Estimated by a model fitted to DFT

crystal, system, theory, binding energy (positive if they attract) (Fermi level at the conduction band's bottom) [eV]
AlN, Mn–B complex (Mn_Al–B_Al), ML-HSE06, 0.2